Machine-learning estimates

Calculations on a-TiLaOx (Ti:La = 64:36) with ML-r2SCAN with HSE06's shift (remark: a learned potential made the glass; this method failed a lab check) yield an estimated Tauc-plot optical bandgap of 4.35 eV.

With ML-r2SCAN with HSE06's shift, we obtain for a-ZnWTaGeOx (Zn:W:Ta:Ge = 64:22:8:6) (remark: a learned potential made the glass; this method failed a lab check) an estimated Tauc-plot optical bandgap of 3.96 eV.

With ML-r2SCAN with HSE06's shift, we obtain for a-ZrLaTiAlOx (Zr:La:Ti:Al = 35:29:20:16) (remark: a learned potential made the glass; this method failed a lab check) an estimated Tauc-plot optical bandgap of 4.62 eV.

With ML-r2SCAN with HSE06's shift, we obtain for a-Si-Ba-Mg-O-N (cation ratio Si:Ba:Mg = 78:11:11, N/(N+O) = 0.54) (remark: a learned potential made the glass; this method failed a lab check) an estimated Tauc-plot optical bandgap of 4.84 eV.

Calculations on In–Ga–Ge metallic glass (66 at.% In, 21 at.% Ga and 13 at.% Ge) with ML-r2SCAN with HSE06's shift (remark: a learned potential made the glass; this method failed a lab check) yield an estimated Tauc-plot optical bandgap of 0.79 eV.

Calculations on amorphous silicon strontium aluminum boron oxide (Sr/(Si+Sr+Al+B) = 0.1, Al/(Si+Sr+Al+B) = 0.05, B/(Si+Sr+Al+B) = 0.05) with ML-r2SCAN with HSE06's shift (remark: a learned potential made the glass; this method failed a lab check) yield an estimated Tauc-plot optical bandgap of 7.02 eV.

Calculations on amorphous Al65Ti35 oxide with ML-r2SCAN with HSE06's shift (remark: a learned potential made the glass; this method failed a lab check) yield an estimated Tauc-plot optical bandgap of 4.28 eV.

Calculations on a-Hf-Si-O-N (cation ratio Hf:Si = 74:26, N/(N+O) = 0.37) with ML-r2SCAN with HSE06's shift (remark: a learned potential made the glass; this method failed a lab check) yield an estimated Tauc-plot optical bandgap of 3.79 eV.

With ML-r2SCAN with HSE06's shift, we obtain for amorphous In33Se41Te26 (remark: a learned potential made the glass; this method failed a lab check) an estimated Tauc-plot optical bandgap of 1.03 eV.

Calculations on a-PLuZrOx (P:Lu:Zr = 61:25:14) with ML-r2SCAN with HSE06's shift (remark: a learned potential made the glass; this method failed a lab check) yield an estimated Tauc-plot optical bandgap of 6.02 eV.

Calculations on a-Sn–Ge–Te–Se (33 at.% Sn, 17 at.% Ge, 33 at.% Te and 17 at.% Se) with ML-r2SCAN with HSE06's shift (remark: a learned potential made the glass; this method failed a lab check) yield an estimated Tauc-plot optical bandgap of 0.50 eV.

With ML-r2SCAN with HSE06's shift, we obtain for a-As–Se (55 at.% As and 45 at.% Se) (remark: a learned potential made the glass; this method failed a lab check) an estimated Tauc-plot optical bandgap of 1.35 eV.

With ML-r2SCAN with HSE06's shift, we obtain for a-MgAlTiHfOx (Mg:Al:Ti:Hf = 49:22:20:9) (remark: a learned potential made the glass; this method failed a lab check) an estimated Tauc-plot optical bandgap of 4.60 eV.

Calculations on amorphous Zr84P16 oxide with ML-r2SCAN with HSE06's shift (remark: a learned potential made the glass; this method failed a lab check) yield an estimated Tauc-plot optical bandgap of 5.18 eV.

With ML-r2SCAN with HSE06's shift, we obtain for amorphous Hf53La37Lu10 oxide (remark: a learned potential made the glass; this method failed a lab check) an estimated Tauc-plot optical bandgap of 5.43 eV.

With ML-r2SCAN with HSE06's shift, we obtain for a-Si–As–Sb–Te (23 at.% Si, 27 at.% As, 34 at.% Sb and 16 at.% Te) (remark: a learned potential made the glass; this method failed a lab check) an estimated Tauc-plot optical bandgap of 0.46 eV.